Estimates for ideal, clean interfaces

We ran ML-estimated r2SCAN+rVV10 on P6/mmm CoSn(10-10) on I-42d SiO2(101) (remark: this method failed a lab check: work of separation) and found that its work of separation per unit area is 1.91 J/m^2.

We ran ML-estimated r2SCAN+rVV10 on TaN(10-10) [P-62m] on Re(10-11) and found that its work of separation per unit area is 4.69 J/m^2.

When V3Ge(110) on Ca3AsN(100) is calculated with ML-estimated r2SCAN+rVV10 (remark: this method failed a lab check: work of separation), the work of separation per unit area is 2.64 J/m^2.

We ran ML-estimated r2SCAN+rVV10 on P-6m2 LiPd(10-11) on I-42d AgAlS2(103) (remark: this method failed a lab check: work of separation) and found that its work of separation per unit area is 1.79 J/m^2.

When Pd(001) on Mo-ended Mo2B(001) (CuAl2 structure) is calculated with ML-estimated r2SCAN+rVV10 (remark: this method has passed no lab check, and failed one on pairs that react), the interface separation energy is 5.33 J/m^2.

We ran ML-estimated r2SCAN+rVV10 on Ta(110) on La2Si2O7(011) (remark: this method failed a lab check: work of separation) and found that its work of separation per unit area is 0.96 J/m^2.

We ran ML-estimated r2SCAN+rVV10 on ScAl3(111) on BaHfN2(001) (remark: this method failed a lab check: work of separation) and found that its work of separation per unit area is 0.85 J/m^2.

We ran ML-estimated r2SCAN+rVV10 on KF(100) on rhombohedral LaAlO3(01-12) and found that its work of separation per unit area is 0.66 J/m^2.

We ran ML-estimated r2SCAN+rVV10 on Th(110) on PtGe(001) and found that its work of separation per unit area is 3.53 J/m^2.

When ScAl3(110) on SrSn(010) is calculated with ML-estimated r2SCAN+rVV10, the work of separation per unit area is 1.03 J/m^2.

When B-terminated ReB2(0001) covered by Li(110) is calculated with ML-estimated r2SCAN+rVV10 (remark: this method has passed no lab check, and failed one on pairs that react), the interface separation energy is 2.76 J/m^2.

When AlF3(01−12) covered by Hf(0001) is calculated with ML-estimated r2SCAN+rVV10 (remark: this method failed a lab check: a work of adhesion's change between two substrates), the interface separation energy is 1.06 J/m^2.

We ran ML-estimated r2SCAN+rVV10 on Ir(100) on ZrTe2(0001) and found that its work of separation per unit area is 1.75 J/m^2.

When PtSi(210) covered by Ni(111) is calculated with ML-estimated r2SCAN+rVV10 (remark: this method has passed no lab check, and failed one on pairs that react), the interface separation energy is 3.04 J/m^2.

When Pm-3m ScRh3(100) on I4/mmm TiGa3(001) is calculated with ML-estimated r2SCAN+rVV10, the work of separation per unit area is 5.65 J/m^2.

When B-terminated YB2(0001) covered by Y(0001) is calculated with ML-estimated r2SCAN+rVV10 (remark: this method has passed no lab check, and failed one on pairs that react), the interface separation energy is 5.33 J/m^2.

When ThSe(100) on BiInO3(010) is calculated with ML-estimated r2SCAN+rVV10 (remark: this method failed a lab check: work of separation), the work of separation per unit area is 2.94 J/m^2.

We ran ML-estimated r2SCAN+rVV10 on AlB2-type YSi2(11-20) on Ca3SnO(110) (remark: this method failed a lab check: work of separation) and found that its work of separation per unit area is 1.02 J/m^2.

When Sr-terminated SrZrO3(010) covered by Ce(111) is calculated with ML-estimated r2SCAN+rVV10 (remark: this method failed a lab check: a work of adhesion's change between two substrates), the interface separation energy is 1.34 J/m^2.

We ran ML-estimated r2SCAN+rVV10 on Ta2N(10-10) on ScTaO4(010) (remark: this method failed a lab check: work of separation) and found that its work of separation per unit area is 2.41 J/m^2.

We ran ML-estimated r2SCAN+rVV10 on Pd13Te3(111) on Hf3Al3C5(0001) and found that its work of separation per unit area is 3.92 J/m^2.

We ran ML-estimated r2SCAN+rVV10 on Ru(10-10) on Sb(0001) and found that its work of separation per unit area is 2.86 J/m^2.

We ran ML-estimated r2SCAN+rVV10 on RuAl(110) on TaSi2(11−21) (C40 structure) (remark: this method has passed no lab check, and failed one on pairs that react) and found that its interface separation energy is 4.02 J/m^2.

We ran ML-estimated r2SCAN+rVV10 on Ti2O(0001) on LiCl(100) (remark: this method failed a lab check: work of separation) and found that its work of separation per unit area is 0.78 J/m^2.